ML estimates (not first-principles results)

* NaHf3PaCu6O12 in P-1: ML-HSE06 predicted Eg 3.3 eV
* copper niobium selenide (Cu₃NbSe₄) in P4̄3m: ML-r²SCAN+rVV10, quasi-harmonic to first order mean linear thermal expansion coefficient at 300 K from r2SCAN 13 ppm/°C
* niobium dioxyfluoride (NbO₂F) in Cc, (010) slab: ML-r²SCAN valence band maximum below the vacuum level 8.3 eV
* melt-quenched amorphous (Al₂O₃)₀.₆₇(Ta₂O₅)₀.₂₂(Nb₂O₅)₀.₁₁: ML-r²SCAN with HSE06's shift (remark: a learned potential made the glass; this method failed a lab check) predicted optical band gap (Tauc) 4.6 eV